Task: estimate the ML-r²SCAN result for amorphous Zr34Cu46Ni20 (remark: a learned potential made the glass).
Answer: mass density 7.89 g/cm3

Q: What does ML-r2SCAN with HSE06 band edges give for Gd on the Mg site (GdMg) in Cu$_2$MgSiSe$_4$ (No. 31) (Δμ at the growth limit of lowest defect ΔH$_f$) (remark: further charges may be stable)?
A: The ΔH$_f$ (E$_F$ = E$_{VBM}$ + E$_g$/2) is 1.40 eV.